Machine-learning estimates for real and hypothetical materials:

Calculations on NiB(010) deposited on CuPN2(110), coincidence cell 3 with ML-r2SCAN+rVV10 (remark: this method failed a lab check) yield a work of separation of 1.82 J/m².
With ML-DFT-r2SCAN, we obtain for Ir6MoV (P4/mmm) a K0 of 351 GPa.
With ML-r2SCAN+rVV10, we obtain for Bi9Sc3Th8Te4 (Pm-3m) a shear modulus of 33.9 GPa.
With ML-r2SCAN+U, we obtain for Ta7Ca3Se19 (C2) a predicted bandgap energy of 0.00 eV.
Calculations on the (4 2 -1) surface of Ti5ZrN4 (C2/m) with an ML model of the study of adsorption in HSE06+D4 (starting from r2SCAN's structures) yield an energy of adsorption of OH from the D4-corrected HSE06 hybrid functional of -2.41 eV.
Calculations on Mg5Se4O (Immm) with ML-DFT-r2SCAN yield an electronic part of the relative permittivity at the r²SCAN level of 5.54.
Calculations on the Hf-terminated SrHfO3(101)/Cd(0001) interface with ML-r2SCAN+rVV10 with HSE06 band edges yield an n-type Schottky barrier height of 2.45 eV.
Calculations on AlSrSiH (P3m1) with ML-DFT-r2SCAN (remark: without LO-TO splitting) yield a highest-frequency Γ mode without LO–TO splitting of 1283 1/cm.